Calculated results with some random noise added

With approximate HSE06 hybrid DFT, we obtain for Al on Si's site next to Sn on Si's site in diamond cubic Si (space group Fd-3m) (remark: Al_Si–Sn_Si(0) may not be converged) a binding energy (positive if they attract) (Al_Si(-1) + Sn_Si(0) + h⁺ → Al_Si–Sn_Si(0)) of 0.02 eV.
Calculations on Be_Si–P_Si in 4H-SiC with approximate HSE06 hybrid DFT yield a binding energy (positive if they attract) (Be_Si(-1) + P_Si(+1) → Be_Si–P_Si(0)) of 0.47 eV.
Calculations on Al_Hf–V_O in HfZrO4 (space group Pc, monoclinic) (an ordered alloy) with approximate HSE06 hybrid DFT yield a binding energy (positive if they attract) (Al_Hf(0) + v_O(+2) → Al_Hf–v_O(+2)) of 0.99 eV.
With approximate HSE06 hybrid DFT, we obtain for a vacancy of Mo next to a vacancy of S in 2H-MoS2 (space group P63/mmc) a binding energy (positive if they attract) (between neutral defects) of 2.34 eV.
With approximate HSE06 hybrid DFT, we obtain for N_As–Sn_Ga in zinc-blende GaAs a binding energy (positive if they attract) (N_As(0) + Sn_Ga(+1) + e⁻ → N_As–Sn_Ga(0)) of 0.37 eV.
Calculations on Sc_Al–V_N in wurtzite AlN (space group P63mc, hexagonal) with approximate HSE06 hybrid DFT yield a binding energy (positive if they attract) (Sc_Al(0) + v_N(+1) → Sc_Al–v_N(+1)) of 0.48 eV.
Calculations on a vacancy of O next to interstitial H in alpha-quartz GeO2 (space group P3121) with approximate HSE06 hybrid DFT (remark: the host may rearrange around H_i(-1)) yield a binding energy (positive if they attract) (v_O(0) + H_i(-1) → v_O–H_i(-1)) of 0.14 eV.
With approximate HSE06 hybrid DFT, we obtain for N_O–Sc_Zr in baddeleyite (ZrO2) (remark: the host may rearrange around N_O–Sc_Zr(+3)) a binding energy (positive if they attract) (N_O(+4) + Sc_Zr(-1) → N_O–Sc_Zr(+3)) of 1.28 eV.
Calculations on Ca_Al–Cu_i in α-Al2O3 (space group R-3c, rhombohedral) with approximate HSE06 hybrid DFT (remark: the host may rearrange around Ca_Al–Cu_i(-2); the host may rearrange around Cu_i(-1)) yield a binding energy (positive if they attract) (Fermi level at the conduction band's bottom) of 0.63 eV.
Calculations on As_Si–S_O in α-quartz SiO2 with approximate HSE06 hybrid DFT yield a binding energy (positive if they attract) (between neutral defects) of 1.06 eV.
Calculations on Ti_Ga–Zn_Ga in monoclinic Ga2O3 with approximate HSE06 hybrid DFT yield a binding energy (positive if they attract) (Ti_Ga(0) + Zn_Ga(-1) → Ti_Ga–Zn_Ga(-1)) of -0.03 eV.
With approximate HSE06 hybrid DFT, we obtain for Be_B–V_B in cubic BAs (space group F-43m, cubic) a binding energy (positive if they attract) (Fermi level at mid-gap) of 0.08 eV.